Machine-learning estimates, not calculations

According to ML-predicted r²SCAN+rVV10, Pnma Pt2Ge3(100) on I41/amd ThSiO4(110) (remark: this method failed a lab check: work of separation) has a W_sep of 0.96 J/m^2.